Crystal & Space group & Case & Method & Remark & Result \\
\hline
amorphous As57Al40Sr3 oxynitride with 28% N & - & - & ML-DFT (r2SCAN) & a learned potential made the glass & formation energy -1.94 eV/atom \\
tetragonal CaMnSi & P4/nmm & (100) face, from the bulk band edges & ML-hybrid DFT (HSE06) & - & ionization energy 3.57 eV \\
hexagonal CdHF$_{3}$ & P6$_{3}$/mmc & - & ML-r2SCAN+rVV10 & - & hole mass 3.2 m_e \\
triclinic Bi$_{3}$In$_{5}$S$_{12}$ & P$\bar{1}$ & - & ML-hybrid DFT (HSE06) & - & static dielectric constant 44.2 \\
Ba2ZnP2 & Ibam & - & ML-hybrid DFT (HSE06) & - & formation energy -1.04 eV/atom \\
tetragonal K$_{3}$NdSb$_{2}$O$_{6}$ & P$\bar{4}$ & - & ML-DFT (r2SCAN) & - & hole mass 2.00 m_e \\
calcite-type CrBO$_{3}$ & - & chromium diffusion via vacancies, ion charge: 3, path: the easiest & ML-r2SCAN+U on a learned potential's paths & - & migration barrier 3.71 eV \\
HfRu6P4 & P-6m2 & (21-31) surface & ML-DFT (r2SCAN) & - & surface energy 2.09 J/m2 \\
orthorhombic AuGeS & Pbcn & (100) face & ML-r2SCAN+D4 & - & ionization energy 5.52 eV \\
I4mm Pb2ZrTiO6(110) [perovskite (100)] on C2/c BiVO4(110), fit 2 & - & - & ML-r2SCAN+rVV10 & this method failed a lab check & work of separation 1.16 J/m² \\
cubic PaIr3(100)/rhombohedral BaSnF6(11-20) stack & - & - & ML-r2SCAN+rVV10 & this method failed a lab check & work of separation 1.16 J/m² \\
orthorhombic Ba$_{2}$Ni$_{3}$Ga$_{5}$ & Ibam & - & ML-DFT (r2SCAN) & - & shear modulus 27.4 GPa \\
tetragonal RbPb & I4$_{1}$/acd & - & ML-hybrid DFT (HSE06) & - & electronic permittivity 10.2 \\
monoclinic Ge$_{18}$BTa$_{16}$N & Pm & - & ML-hybrid DFT (HSE06) & - & estimated band gap 0.00 eV \\
orthorhombic Rh$_{2}$O$_{3}$(100) on top of cubic LiBr(100) & - & - & ML-r2SCAN+rVV10 with HSE06 band edges & - & valence offset (film less substrate) 1.52 eV \\
tetragonal BaHfOS$_{2}$ & P4/mmm & - & ML-DFT (r2SCAN) & - & formation energy -2.66 eV/atom \\